Estimated by a model fitted to DFT

According to ML-r2SCAN+rVV10, Pm-3m TmAu(111) on P-3m1 BaMg2P2(0001) (remark: this method failed a lab check: work of separation) has a separation work of 1.49 J m⁻². According to ML-r2SCAN+rVV10, Ta$_2$B(101) on top of As(0001) has a separation work of 2.71 J m⁻². According to ML-r2SCAN+rVV10, ScB$_{12}$(110) on top of KHgF$_3$(110) (remark: this method failed a lab check: work of separation) has a separation work of 3.08 J m⁻². At the ML-r2SCAN+rVV10 level, TaNi$_2$(001) on top of Zr$_5$Si$_3$(10-10) shows a separation work of 4.42 J m⁻². According to ML-r2SCAN+rVV10, InTe(111) on top of SrCN$_2$(01-12) (remark: this method failed a lab check: work of separation) has a separation work of 0.34 J m⁻². At the ML-r2SCAN+rVV10 level, Pm-3m PdCu3(110) on P-3m1 Er2O2Se(01-11) (remark: this method failed a lab check: work of separation) shows a separation work of 1.37 J m⁻². According to ML-r2SCAN+rVV10, Pmn21 Cu2MgSiS4(010) on Pnnm RuP2(001) has a separation work of 1.22 J m⁻². According to ML-r2SCAN+rVV10, tetragonal GeO$_2$(100) on top of NdSe$_2$(100) has a separation work of 0.76 J m⁻². According to ML-r2SCAN+rVV10, GdSb(100) on top of hexagonal MoTe$_2$(0001) (remark: this method failed a lab check: work of separation) has a separation work of 0.72 J m⁻². According to ML-r2SCAN+rVV10, LaMg$_3$(100) on top of BaO(100) (remark: this method failed a lab check: work of separation) has a separation work of 1.26 J m⁻². At the ML-r2SCAN+rVV10 level, P-6m2 WC(10-10) on Pa-3 MgSe2(100) (remark: this method failed a lab check: work of separation) shows a separation work of 1.1 J m⁻². At the ML-r2SCAN+rVV10 level, TiGa$_3$(112) on top of Rh(110) shows a separation work of 4.4 J m⁻². According to ML-r2SCAN+rVV10, Fm-3m Ir2P(100) on I-42d AgAlS2(101) (remark: this method failed a lab check: work of separation) has a separation work of 2.28 J m⁻². According to ML-r2SCAN+rVV10, P-3m1 CaZn2As2(0001) on P42/nmc HfO2(101) has a separation work of 0.79 J m⁻². According to ML-r2SCAN+rVV10, Fm-3m Ir(100) on Pnnm CaCl2(110) (remark: this method failed a lab check: work of separation) has a separation work of 0.65 J m⁻². At the ML-r2SCAN+rVV10 level, the Sr(001)/ZrO$_2$(110) (polar orthorhombic hafnia structure) interface (remark: this method failed a lab check: a work of adhesion's change between two substrates) shows an ideal work of separation (W$_{sep}$) of 1.21 J m⁻².